These calculated values have been blurred a little, so none is exact.

The approximate DFT-r2SCAN value of the minimum energy found with respect to the nearest pair for charge -2 and defect–defect distance 3.3 Å for the C–B complex (C_{N}–B_{Si}) in beta-Si3N4 (P6_3/m) is about -0.32 eV.
Q: What is the approximate DFT-r2SCAN minimum energy found with respect to the nearest pair for charge +2 and defect–defect distance 4.49 Å for the Hf–F complex (Hf_{Y}–F_{O}) in cubic Y2O3 (Ia-3)? A: -0.23 eV.
Result for the Y–N complex (Y_{Hf}–N_{O}) in zircon-type HfSiO4, approximate DFT-r2SCAN level, minimum energy found with respect to the nearest pair for charge -2 and defect–defect distance 4.89 Å: -0.6 eV.
The approximate DFT-r2SCAN data give the minimum energy found with respect to the nearest pair for charge +3 and defect–defect distance 3.93 Å for the vacancy–Sb complex (V_{O}–Sb_{Ge}) in argutite (GeO2) as -1.0 eV.
Approximate DFT-r2SCAN puts the minimum energy found with respect to the nearest pair for charge 0 and defect–defect distance 4.98 Å for the F–Al complex (F_{O}–Al_{Hf}) in baddeleyite-type HfO2 at about 0.3 eV.
In the case of the vacancy–Sc complex (V_{O}–Sc_{Zr}) in monoclinic ZrO2, the minimum energy found with respect to the nearest pair for charge +1 and defect–defect distance 3.61 Å from approximate DFT-r2SCAN is 0.47 eV.
The minimum energy found with respect to the nearest pair for charge -1 and defect–defect distance 4.37 Å that approximate DFT-r2SCAN assigns to the Y–C complex (Y_{Al}–C_{N}) in wurtzite AlN (P6_3mc) is about -0.1 eV.
The approximate DFT-r2SCAN data give the minimum energy found with respect to the nearest pair for charge 0 and defect–defect distance 4.37 Å for the vacancy–C complex (V_{O}–C_{O}) in bixbyite In2O3 (Ia-3) as about 1.44 eV.
Based on approximate DFT-r2SCAN, the minimum energy found with respect to the nearest pair for charge +2 and defect–defect distance 5.08 Å for the Zr–Zr complex (Zr_{In}–Zr_{In}) in bixbyite In2O3 is estimated at about -0.05 eV.
For the minimum energy found with respect to the nearest pair for charge -1 and defect–defect distance 3.74 Å for the In–C complex (In_{Ga}–C_{N}) in wurtzite GaN (P6_3mc), the approximate DFT-r2SCAN value is -0.2 eV.
Approximate DFT-r2SCAN predicts the minimum energy found with respect to the nearest pair for charge -3 and defect–defect distance 4.41 Å for the vacancy–F complex (V_{Ge}–F_{O}) in rutile GeO2 (P4_2/mnm) (remark: F_O–v_Ge can rearrange into a lower defect) to be about 1.33 eV.
For the minimum energy found with respect to the nearest pair for charge 0 and defect–defect distance 4.01 Å for the Si–C complex (Si_{Ge}–C_{Ge}) in diamond-cubic Ge (Fd-3m), the approximate DFT-r2SCAN value is 0.3 eV.
Here the minimum energy found with respect to the nearest pair for charge +1 and defect–defect distance 4.01 Å for the S–B complex (S_{Ge}–B_{Ge}) in diamond-cubic Ge (Fd-3m) is given by approximate DFT-r2SCAN as -0.1 eV.
Note that the approximate DFT-r2SCAN minimum energy found with respect to the nearest pair for charge 0 and defect–defect distance 4.74 Å for F on O's site next to Ga on Hf's site in HfZrO4 (Pc, an ordered alloy) is 0.6 eV.
